Q: What does ML-r2SCAN give for Ga4PdHf (I422, no. 97)?
A: The shear modulus is 49 GPa.

Q: What does ML-r2SCAN give for Li2YCo6In (R-3m)?
A: The shear modulus is 38.4 GPa.